1. Hg1 O6 Rb2 Sr2 [Pbcn]: ML-r2SCAN shifted to the HSE06 gap Δn at 589 nm 0.200